Estimated by a model fitted to DFT

Within ML-r2SCAN+rVV10, a film of NbIr (101) (P4/mmm) on In (001) (I4/mmm) is found to have a W_sep of 2.25 J/m^2.
a film of CoSi2 (110) (Fm-3m) on LaRh (010) (Cmcm) was studied in ML-r2SCAN+rVV10, where its W_sep equals 2.39 J/m^2.
Sr (111) on NaF (110) (rock salt type) was studied in ML-r2SCAN+rVV10 (remark: this method failed a lab check: a work of adhesion's change between two substrates), where its W_sep equals 0.56 J/m^2.
Within ML-r2SCAN+rVV10, R-3c Ti2O3(01-12) on Im-3m Nb(110) is found to have a W_sep of 2.57 J/m^2.
Within ML-r2SCAN+rVV10, a film of PdGe (011) (Pnma) on ThP (100) (Fm-3m) is found to have a W_sep of 1.56 J/m^2.
Within ML-r2SCAN+rVV10, P6/mmm YSi2(11-20) on Pm-3m MgAg(100) is found to have a W_sep of 1.55 J/m^2.
Within ML-r2SCAN+rVV10, P-3m1 Ta2C(10-10) on P2/c ScTaO4(010) (remark: this method failed a lab check: work of separation) is found to have a W_sep of 2.42 J/m^2.
a film of Ni2Si (100) (Pnma) on Mg2V2O7 (001) (P-1) was studied in ML-r2SCAN+rVV10 (remark: this method failed a lab check: work of separation), where its W_sep equals 1.45 J/m^2.
a film of Zr5Te6 (10-10) (P-3m1) on PtSi (011) (Pnma) was studied in ML-r2SCAN+rVV10, where its W_sep equals 1.41 J/m^2.
a film of Pd3S (001) (Cmcm) on ScNiBi (110) (F-43m) was studied in ML-r2SCAN+rVV10 (remark: this method failed a lab check: work of separation), where its W_sep equals 2.3 J/m^2.
NiAl(110) on Si2N2O(110) (sinoite structure) was studied in ML-r2SCAN+rVV10 (remark: this method failed its lab check), where its W_sep equals 1.65 J/m^2.
a film of YSi (001) (Cmcm) on HfO2 (10-1) (P21/c) was studied in ML-r2SCAN+rVV10 (remark: this method failed a lab check: work of separation), where its W_sep equals 1.59 J/m^2.